Neural-network predictions for possibly hypothetical materials (not simulated directly).

- MgTi$_{2}$Si$_{4}$O$_{12}$ in No. 146: ML-HSE06, on the structure from r2SCAN+U ε$_{∞}$ (HSE06) 3.0
- YbGa$_{2}$AgO$_{6}$ in No. 57: ML-r²SCAN (remark: without LO-TO splitting) ω$_{max}$(Γ) 721 cm⁻¹
- Sn in Cu at 400 K: ML-r²SCAN grain-boundary segregation free energy ΔG$_{seg}$ -0.6 eV
- amorphous 91.9SiO$_{2}$–8.1Ta$_{2}$O$_{5}$ (mol%): ML-r2SCAN+rVV10 (remark: a learned potential made the glass) density (d) 3.0 g/cm³
- Ti$_{3}$Pt on a-SiO$_{2}$: ML-r²SCAN (remark: a learned potential made the glass; this method failed a lab check) effective work function 3.8 eV
- La2IrTa3O12 in P-1, (010) surface: ML-r²SCAN IP 4.9 eV
- MgZnPbMoCrO$_{8}$(110) slab in No. 19: ML-RPBE ΔE_H (RPBE) -0.7 eV
- Pm-3m CuAu3(100) on C2/m CuNbO3(110): ML-r2SCAN+rVV10 (remark: this method failed a lab check) work of interfacial separation 1.2 J/m2
- Pd(001) on V2C(111) (ζ-Fe2N structure): ML-r2SCAN+rVV10 (remark: this method failed a lab check) work of separation (WoS) 4.2 J/m2
- Ag(111) on top of CaTiO$_{3}$(001): ML-r2SCAN+rVV10 with HSE06 band edges electron barrier height 0.4 eV
- Mg$_{2}$HfSn(112) slab in No. 123: ML-r²SCAN surface energy per unit area 1.0 J/m2
- ZnSbCl7 in P-1: ML-r2SCAN+rVV10 bulk modulus 12 GPa
- K$_{2}$Po$_{3}$P$_{2}$PdO$_{16}$ in No. 15: ML-r²SCAN (remark: without LO-TO splitting) ω$_{max}$(Γ) 1000 cm⁻¹
- C10H14N4O2 in Cc: ML-HSE06 predicted E$_{g}$ 4.6 eV
- Sr3Cu3RuC3N9 in P213, Cu vacancy, in the growth that favours it most: ML-r2SCAN with HSE06 band edges (remark: further charges may be stable) defect formation energy with E$_{F}$ halfway between the VBM and CBM 0.8 eV
- Sn$_{8}$BC$_{7}$F$_{61}$ in No. 12: ML-r2SCAN+rVV10 m$_{h}$ 32 m0
- K$_{4}$Zr$_{14}$N$_{21}$ in No. 174: ML-r²SCAN shear modulus G 51 GPa
- NaTlCl$_{3}$(02$\bar{2}$1) slab in No. 146: ML-r2SCAN+rVV10 surface energy per unit area 0.3 J/m2
- Cs$_{3}$K$_{3}$In$_{2}$P$_{4}$(10$\bar{1}$1) slab in No. 167, from the bulk band edges: ML-r²SCAN IP 2.5 eV
- triclinic C6H11AlCl2O in P-1, single Al ↔ C site swap, charge: 0: ML-r²SCAN close anti-site pair energy 4.5 eV
- Sm on InGaP2(001): ML-r²SCAN specific interface energy γ$_{i}$ -3.7 J/m2
- crystalline Zr$_{3}$TiN$_{4}$ on a-ZrO$_{2}$, with 7 interfacial O atoms per nm²: ML-r²SCAN (remark: a learned potential made the glass) W$_{sep}$ (unrelaxed) 5.0 J/m2
- interface of YAl$_{x}$In$_{1-x}$O$_{3}$ (x = 0.25) with La$_{0.5}$Bi$_{0.5}$Sc$_{0.5}$Lu$_{0.5}$O$_{3}$, pseudomorphic on PrScO$_{3}$(001): an ML model of a dielectric-dependent hybrid+SOC (remark: this method failed a lab check) E$_{c}$(La$_{0.5}$Bi$_{0.5}$Sc$_{0.5}$Lu$_{0.5}$O$_{3}$) - E$_{c}$(YAl$_{0.25}$In$_{0.75}$O$_{3}$) -0.6 eV
- Fm-3m BaF2(110) on P4/nmm BaHCl(001): ML-r2SCAN+rVV10 (remark: this method failed a lab check) work of interfacial separation 0.3 J/m2